Machine-learning estimates, not calculations

| Formula | Method | Remark | Result |
|---|---|---|---|
| Pd2B (010) with a V2AlC (0001) overlayer | ML-predicted r2SCAN+rVV10 | - | interface separation energy 4.03 J/m2 |
| Si (100) with a CoPt (100) overlayer | ML-predicted r2SCAN+rVV10 | this method failed a lab check: work of separation | interface separation energy 3.96 J/m2 |
| Nb3Au (111) with a Sr (0001) overlayer | ML-predicted r2SCAN+rVV10 | - | interface separation energy 2.24 J/m2 |
| BN (110) (zinc blende type) with a Co (0001) overlayer | ML-predicted r2SCAN+rVV10 | this method failed its lab check | work of interfacial separation per unit area 2.11 J/m2 |
| BaWO4 (001) with a Sr2ZnN2 (001) overlayer | ML-predicted r2SCAN+rVV10 | - | interface separation energy 0.79 J/m2 |
| LiI (100) with a NdAlO3 (10-14) overlayer | ML-predicted r2SCAN+rVV10 | - | interface separation energy 0.57 J/m2 |
| Ta2GaC (0001) with a ThTe (111) overlayer | ML-predicted r2SCAN+rVV10 | - | interface separation energy 2.9 J/m2 |
| TiO2 (112) [I4_1/amd] with a SrMg (110) overlayer | ML-predicted r2SCAN+rVV10 | this method failed a lab check: work of separation | interface separation energy 1.51 J/m2 |
| SnSe2 (0001) with a SrZnF4 (101) overlayer | ML-predicted r2SCAN+rVV10 | - | interface separation energy 0.28 J/m2 |
| P-3m1 Ag2F(10-10) on Fm-3m Cu(100) | ML-predicted r2SCAN+rVV10 | - | interface separation energy 2 J/m2 |
| Sb2Te3 (0001) with a SrGeTeO6 (11-22) overlayer | ML-predicted r2SCAN+rVV10 | - | interface separation energy 0.32 J/m2 |
| CuAlS2 (110) with a CuTe (001) overlayer | ML-predicted r2SCAN+rVV10 | this method failed a lab check: work of separation | interface separation energy 0.22 J/m2 |
| Fm-3m Ca(100) on Pm-3m CoGa(110) | ML-predicted r2SCAN+rVV10 | - | interface separation energy 2.03 J/m2 |
| Ba3V2O8 (0001) with a monoclinic MoO2 (100) overlayer | ML-predicted r2SCAN+rVV10 | this method failed a lab check: work of separation | interface separation energy 0.55 J/m2 |
| YPtSb (100) with a RuTe2 (100) overlayer | ML-predicted r2SCAN+rVV10 | - | interface separation energy 1.43 J/m2 |
| Ca(001) on YB2(10−11) (aluminium diboride structure) | ML-predicted r2SCAN+rVV10 | this method has passed no lab check, and failed one on pairs that react | work of interfacial separation per unit area 1.71 J/m2 |
| Al(001) on MgCO3(10−14) (calcite structure) | ML-predicted r2SCAN+rVV10 | this method failed a lab check: a work of adhesion's change between two substrates | work of interfacial separation per unit area 0.34 J/m2 |
| Sr3BiN (100) with a TaS3 (10-1) overlayer | ML-predicted r2SCAN+rVV10 | this method failed a lab check: work of separation | interface separation energy 0.98 J/m2 |
| R-3m RbTmO2(10-11) on I4/m Ga2Te5(101) | ML-predicted r2SCAN+rVV10 | - | interface separation energy 0.96 J/m2 |
| PdTe (10-10) with an YSe (100) overlayer | ML-predicted r2SCAN+rVV10 | - | interface separation energy 1.29 J/m2 |
| Pm-3m HfRu(110) on I4/mmm Ba2ZrO4(001) | ML-predicted r2SCAN+rVV10 | this method failed a lab check: work of separation | interface separation energy 1.14 J/m2 |
| ZnTe (111)A with a PdCu3 (111) overlayer | ML-predicted r2SCAN+rVV10 | this method failed a lab check: work of separation | interface separation energy 1.2 J/m2 |
| InGaAs2 (100) [zincblende (110)] with a Dy2O2Te (103) overlayer | ML-predicted r2SCAN+rVV10 | - | interface separation energy 0.65 J/m2 |
| SnO2 (100) with an YPtSb (100) overlayer | ML-predicted r2SCAN+rVV10 | - | interface separation energy 1.76 J/m2 |
| tetragonal HfO2 (101) with a HgPo (100) overlayer | ML-predicted r2SCAN+rVV10 | this method failed a lab check: work of separation | interface separation energy 0.48 J/m2 |
| K2PtS2 (001) with a W5Si3 (110) overlayer | ML-predicted r2SCAN+rVV10 | this method failed a lab check: work of separation | interface separation energy 0.5 J/m2 |
| KAlF4 (001) with a CuTe (001) overlayer | ML-predicted r2SCAN+rVV10 | this method failed a lab check: work of separation | interface separation energy 0.08 J/m2 |
| K2O (110) with a WSi2 (001) overlayer | ML-predicted r2SCAN+rVV10 | this method failed a lab check: work of separation | interface separation energy 2 J/m2 |
| Im-3m Cs(100) on Fm-3m Co2MnSn(100) | ML-predicted r2SCAN+rVV10 | - | interface separation energy 1.05 J/m2 |
| InAs (110) with a ZnGa2O4 (100) overlayer | ML-predicted r2SCAN+rVV10 | - | interface separation energy 1.11 J/m2 |
| Li2Te (110) with a Cu2ZnGeS4 (110) overlayer | ML-predicted r2SCAN+rVV10 | - | interface separation energy 0.5 J/m2 |
| Pt2Si (112) with a Ti5Al2C3 (0001) overlayer | ML-predicted r2SCAN+rVV10 | - | interface separation energy 4.49 J/m2 |